At the ML-r2SCAN+rVV10 level, C18H24N6CoS4 [C2] shows a conduction-band effective mass of 22.7 m_0.
According to ML-r2SCAN+U, Zn$_{3}$Ba$_{3}$O$_{8}$F$_{4}$ [No. 185] has a conduction-band effective mass of 2.31 m_0.
According to ML-DFT (r2SCAN), V$_{6}$BaLi$_{4}$O$_{18}$ [No. 161] has a conduction-band effective mass of 12.1 m_0.
According to ML-r2SCAN+U+rVV10, CoSb$_{2}$O$_{3}$Cl$_{2}$ [No. 2] has a conduction-band effective mass of 1.34 m_0.
At the ML-DFT (r2SCAN) level, LiMgBeH5 [C2/c] shows a conduction-band effective mass of 0.60 m_0.
At the ML-DFT (r2SCAN) level, AgCuF3 [I4/mmm] shows a conduction-band effective mass of 2.11 m_0.
At the ML-r2SCAN+U level, TaTiO4 [Cmmm] shows a conduction-band effective mass of 1.11 m_0.
At the ML-r2SCAN+rVV10 level, TlCr$_{2}$O$_{7}$·2H$_{2}$O [No. 14] shows a conduction-band effective mass of 6.8 m_0.